{"compound": "Fe2Sn3Si3", "space_group": "P21/c", "system": "Sn and Si on each other's sites, charge: 0", "method": "ML-r2SCAN meta-GGA", "antisite pair formation energy (nearby sites) [eV]": 0.33}
{"compound": "silver gallium selenide AgGaSe₂", "space_group": "#122", "system": "Ag and Ga on each other's sites, charge: 0", "method": "ML-r2SCAN meta-GGA", "antisite pair formation energy (nearby sites) [eV]": 1.46}
{"compound": "Mg2GeSiP4", "space_group": "I-4", "system": "Ge and Si on each other's sites, charge: 0", "method": "ML-r2SCAN meta-GGA", "antisite pair formation energy (nearby sites) [eV]": 0.04}
{"compound": "scandium thallium telluride Sc₇Tl₂Te₂", "space_group": "#44", "system": "Tl and Te on each other's sites, charge: 0", "method": "ML-r2SCAN meta-GGA", "antisite pair formation energy (nearby sites) [eV]": 0.63}
{"compound": "strontium cadmium uranium oxide Sr₂CdUO₆", "space_group": "#14", "system": "Cd and Sr on each other's sites, charge: 0", "method": "ML-r2SCAN meta-GGA", "antisite pair formation energy (nearby sites) [eV]": 1.27}
{"compound": "RhSb2", "space_group": "I4/mcm", "system": "Sb and Rh on each other's sites, charge: 0", "method": "ML-r2SCAN meta-GGA", "antisite pair formation energy (nearby sites) [eV]": 3.17}
{"compound": "Ag-Al compound Ag₃Al", "space_group": "#59", "system": "Ag and Al on each other's sites, charge: 0", "method": "ML-r2SCAN meta-GGA", "antisite pair formation energy (nearby sites) [eV]": 0.18}
{"compound": "copper palladium telluride CuPdTe₃", "space_group": "#11", "system": "Pd and Te on each other's sites, charge: 0", "method": "ML-r2SCAN meta-GGA", "antisite pair formation energy (nearby sites) [eV]": 1.61}
{"compound": "Ag₂MgGeS₄", "space_group": "#82", "system": "Ag and Mg on each other's sites, charge: 0", "method": "ML-r2SCAN meta-GGA", "antisite pair formation energy (nearby sites) [eV]": 0.41}
{"compound": "ScB₁₃C", "space_group": "#46", "system": "Sc and B on each other's sites, charge: 0", "method": "ML-r2SCAN meta-GGA", "antisite pair formation energy (nearby sites) [eV]": 6.49}
{"compound": "Ir5Ga3", "space_group": "Pbam", "system": "Ga and Ir on each other's sites, charge: 0", "method": "ML-r2SCAN meta-GGA", "antisite pair formation energy (nearby sites) [eV]": 1.15}
{"compound": "Ga₄Fe₃SiMo₆C₄", "space_group": "#44", "system": "Fe and Si on each other's sites, charge: 0", "method": "ML-r2SCAN meta-GGA", "antisite pair formation energy (nearby sites) [eV]": 0.79}